Task: estimate the ML-r2SCAN+rVV10 result for Sr5Ca6La9Se20 (C2/m).
Answer: estimated bandgap energy 0.0 eV

Task: estimate the ML-r2SCAN+U result for CoIrO3 (Pnma).
Answer: estimated bandgap energy 0.0 eV

Task: estimate the ML-r2SCAN result for RhCuAgZn (F-43m).
Answer: estimated bandgap energy 0.0 eV

Task: estimate the ML-r2SCAN result for Sc2Bi (I4/mmm).
Answer: estimated bandgap energy 0.0 eV

Q: What does ML-r2SCAN+U give for Cs2BaFeI5F (Cm)?
A: The estimated bandgap energy is 2.8 eV.

Q: What does ML-r2SCAN+rVV10 give for LaAgRh2 (I4/mmm)?
A: The estimated bandgap energy is 0.0 eV.

Task: estimate the ML-r2SCAN result for Hg2PdAs (Amm2).
Answer: estimated bandgap energy 0.0 eV

Task: estimate the ML-r2SCAN+rVV10 result for Ir3CuBi8 (R-3).
Answer: estimated bandgap energy 0.0 eV

Q: What does ML-r2SCAN give for MoPt5Rh6 (Cmmm)?
A: The estimated bandgap energy is 0.0 eV.

Q: What does ML-r2SCAN give for Ba9Re4Ru14O48 (P42/m)?
A: The estimated bandgap energy is 0.0 eV.

Task: estimate the ML-r2SCAN result for Li8MgBe7N8 (Pnma).
Answer: estimated bandgap energy 3.4 eV

Task: estimate the ML-r2SCAN+rVV10 result for BaIn2FeCoSb (Pmma).
Answer: estimated bandgap energy 0.0 eV